Rough figures, taken from calculations and perturbed at random.

The binding energy (positive if they attract) (Ca_Zr(-2) + N_O(+2) → Ca_Zr–N_O(0)) that approximate DFT (r2SCAN) assigns to a N substitutional on O complexed with a Ca substitutional on Zr (NO–CaZr) in monoclinic ZrO2 (#14) (remark: the host may rearrange around Ca_Zr–N_O(0)) is about 1.0 eV.
The predicted unrelaxed work of separation for the Mo(110)/1L GeSe junction (remark: the sheet didn't stay whole), using approximate r2SCAN+rVV10, is about 3.8 J/m².
At the approximate r2SCAN+rVV10 with HSE06 band edges level, the electron barrier from the lower sheet into the upper for a vertical SnSe2/Mo0.25W0.75S2 heterostructure of monolayers is about -1.29 eV.
Approximate hybrid DFT (HSE06) puts the binding energy (positive if they attract) (S_C(+1) + v_C(-1) → S_C–v_C(0)) for a C monovacancy complexed with a S substitutional on C (VC–SC) in 4H-SiC at 3.08 eV.
The table lists the approximate hybrid DFT (HSE06) migration barrier (along [1 0 1]) for migration of the vanadium interstitial in monoclinic ZrO2 (q=+5) as about 2.09 eV.
Modelling a vertical GeBi2Te4/MoSeTe heterostructure of monolayers (remark: this method failed a lab check: barrier for holes) with approximate r2SCAN+rVV10 with HSE06 band edges, one finds that the hole barrier from the lower sheet into the upper is 0.28 eV.
This section concerns a GaAs0.6875Sb0.3125/In0.625Al0.375As heterostructure, strained to InP (001), whose electron barrier from the first layer into the second in approximate HSE06 + SOC is about 0.10 eV.
Checked the approximate hybrid DFT (HSE06) segregation energy (from the interior of AlN) for S substituting for N at the AlN/GaN(0001) heterointerface (2.85×10¹⁴ per cm²) and got -0.60 eV.
The predicted conduction band offset (In0.25Ga0.75As less GaAs) for the In0.25Ga0.75As/GaAs(001) interface, using approximate DFT (r2SCAN), is about -0.22 eV.
The entry for In0.125Ga0.875N/In0.25Al0.4375Ga0.3125N on In0.125Ga0.875N(0001) (remark: this method failed a lab check: barrier for holes) records the approximate HSE06 + SOC hole barrier from the first layer into the second as 0.0 eV.
Checked the approximate PBE0 binding energy (positive if they attract) (Al_Si(0) + Sn_Si(0) → Al_Si–Sn_Si(0)) for a Sn substitutional on Si complexed with an Al substitutional on Si (SnSi–AlSi) in low quartz (SiO2) and got -0.47 eV.
Based on approximate hybrid DFT (HSE06), the binding energy (positive if they attract) (Fermi level at mid-gap) for an O substitutional on F complexed with a La substitutional on Ca (OF–LaCa) in alpha-CaF2 is estimated at 0.8 eV.
Going by approximate hybrid DFT (HSE06), the binding energy (positive if they attract) (C_O(+6) + Ti_In(+1) → C_O–Ti_In(+7)) for a Ti substitutional on In complexed with a C substitutional on O (TiIn–CO) in bixbyite In2O3 (#206) (remark: C_O–Ti_In(+7) has rearranged away from the named sites; the host may rearrange around C_O–Ti_In(+7); C_O–Ti_In(+7) may not be converged; C_O(+6) may not be converged) should be about -0.8 eV.
With the approximate HSE06 + SOC functional, the electron barrier from the first layer into the second for a Zn0.1875Cd0.8125Se/Zn0.0625Cd0.9375Se heterostructure, strained to ZnTe (001) works out to -0.02 eV.
